Surrogate-model predictions

The (Ni_i–C_O) defect complex in β-Ga2O3 [C2/m] was studied in ML-estimated HSE06 (remark: shallow levels aren't counted), where its ε(4+/6+) − E_v equals 1.51 eV. Ni on Ga's site next to Y on Ga's site in wurtzite GaN [P63mc] was studied in ML-HSE06, where its E_bind (positive = bound) for E_F at the CBM equals 0.05 eV. Migration of the Re interstitial in monoclinic ZrO2 [P2_1/c] (+4 charge state) was studied in estimated HSE06, where its migration barrier equals 2.59 eV. Within ML-HSE06, Al on Zr's site next to Cd on Zr's site in HfZrO4 [Pc] (an ordered alloy) (remark: shallow levels aren't counted) is found to have an ε(-/0) − E_v of 0.92 eV. Within ML-estimated HSE06, Se on O's site next to interstitial F in α-quartz SiO2 [P3221] (remark: shallow levels aren't counted) is found to have an ε(0/+) − E_v of 2.88 eV. The (N_i–Sn_In) defect complex in bixbyite In2O3 was studied in ML-estimated HSE06, where its E_bind (positive = bound) for Sn_In^{+} + N_i^{0} → (Sn_In-N_i)^{+} equals 0.1 eV. Within ML-estimated HSE06, the (Be_i–Ta_Ga) defect complex in 3C-GaP (remark: shallow levels aren't counted) is found to have an ε(0/+) − E_v of 1.34 eV. The (W_Sn–Lu_Sn) defect complex in rutile SnO2 [P4_2/mnm] was studied in ML-estimated HSE06, where its E_bind (positive = bound) for Lu_Sn^{-} + W_Sn^{2+} → (Lu_Sn-W_Sn)^{+} equals 1.22 eV. The (S_C–Cl_C) defect complex in 4H-SiC was studied in ML-estimated HSE06, where its E_bind (positive = bound) for Cl_C^{0} + S_C^{+} → (Cl_C-S_C)^{+} equals 0.85 eV. Within ML-HSE06, As on N's site next to Mg on B's site in h-BN [P63/mmc] is found to have an E_bind (positive = bound) for As_N^{+} + Mg_B^{0} → (As_N-Mg_B)^{+} of 2.97 eV. Within ML-estimated HSE06, the (Zr_Si–B_Si) defect complex in β-Si3N4 is found to have an E_bind (positive = bound) for B_Si^{-} + Zr_Si^{-} → (B_Si-Zr_Si)^{2-} of -0.11 eV. Migration of the Zn interstitial in diamond-cubic C [Fd-3m] (+2 charge state) was studied in ML-predicted r²SCAN, where its migration barrier equals 1.51 eV. Within ML-predicted HSE06, the (Ga_Si–Be_Si) defect complex in diamond cubic Si is found to have an E_bind (positive = bound) for E_F at midgap of -0.75 eV. Within estimated HSE06, the (Li_i–Ga_Al) defect complex in α-Al2O3 (remark: shallow levels aren't counted) is found to have an ε(-/+) − E_v of 6.64 eV. Within ML-HSE06, the (F_i–O_Ge) defect complex in diamond-cubic Ge is found to have an E_bind (positive = bound) for neutral defects of 1.65 eV. The (Sr_Y–Na_Y) defect complex in cubic Y2O3 [Ia-3] was studied in surrogate HSE06 (remark: shallow levels aren't counted), where its ε(3-/2-) − E_v equals 1.54 eV. Within estimated HSE06, the (Fe_i–Ta_Ce) defect complex in ceria (CeO2) (remark: shallow levels aren't counted) is found to have an ε(4+/5+) − E_v of 0.9 eV. Within estimated HSE06, the (Mn_i–F_S) defect complex in tungstenite (WS2) [P6_3/mmc] (remark: shallow levels aren't counted) is found to have an E_c − ε(0/+) of 0.47 eV. Ge on Al's site next to Si on Al's site in rhombohedral LaAlO3 [R-3c] was studied in ML-HSE06, where its E_bind (positive = bound) for Ge_Al^{0} + Si_Al^{+} + e⁻ → (Ge_Al-Si_Al)^{0} equals 0.16 eV. Migration of the Sb interstitial in rhombohedral YOF [R-3m] (+1 charge state) was studied in estimated HSE06, where its migration barrier equals 1.42 eV. Within ML-HSE06, the (W_Zr–S_O) defect complex in zircon (ZrSiO4) is found to have an E_bind (positive = bound) for S_O^{0} + W_Zr^{2-} → (S_O-W_Zr)^{2-} of 1.05 eV. Within ML-HSE06, Al on Mo's site next to P on S's site in 2H-MoS2 [P63/mmc] is found to have an E_bind (positive = bound) for E_F at the VBM of 0.5 eV. Within estimated r²SCAN, vacancy-mediated In diffusion on the Ge sublattice in rutile GeO2 [P4_2/mnm] (-5 charge state) is found to have a migration barrier of 2.51 eV. Within ML-estimated HSE06, the (V_Ti–Ag_Sr) defect complex in antiferrodistortive SrTiO3 (remark: shallow levels aren't counted) is found to have an ε(5-/-) − E_v of 1.32 eV.